| crystal | symmetry | theory | remark | result |
|---|---|---|---|---|
| LaCu3O6 | R3m | ML-r2SCAN meta-GGA | - | conduction-band effective mass 2.5 m_e |
| Zr5Sc3Ta5Cr4Rh | P4/mmm | ML-r2SCAN meta-GGA | - | formation energy per atom 0.0 eV per atom |
| Cd$_{0.625}$Hg$_{0.375}$Te–magnesium selenide heterointerface, strained to GaSb (001) | - | ML-HSE06+SOC | this method failed a lab check | VBM of Hg$_{0.375}$Cd$_{0.625}$Te relative to MgSe 1.9 eV |
| Sr$_{2}$TiSnN$_{4}$ | I$\bar{4}$, #82 | ML-r2SCAN meta-GGA | - | static k value 18 |